Estimates, from a fitted model

# ML-estimated bulk modulus [GPa]
Ti0.02Zn0.98 74
Li3Ga7Se10S2 38.6
LaFeAsO0.67F0.33 87
Ba2Ga2Se5 37.7
LuNO4 90
LuFe2Se4 46.1
CsCI4Br 7.5
NdMn0.94Ir0.06O3 150
NaAl0.98Ga0.02Ge 38.4
Mn2Tl2S7 31.5
La2InPt9 171
Pr4AsS2 72
RuAg0.394S1.576 116
Nb2Ru 231
YTe2 61
Cu3Al0.5Au0.5 140
Rb2ZnF4 (I4/mmm, no. 139) 43.8
Al0.5Te0.2F3.8 17.6
Mn(TeO3)2 (Cmcm, no. 63) 73
Sm2V2Fe2O11 113
KCaF3 50
SrCu3Ti4Se12 70
ZnIF 22.6
Ti2SmO5 153
TiC6 191
YB2Ni2Os 219
Ba0.92La0.08FeO2.833 124
Er2BaY2O7 137
SrFeTiP3O12 (R-3) 90
Mg2Fe2TeO7 117
EuCs4K2Br10Pt 13.8
HgN2 25.9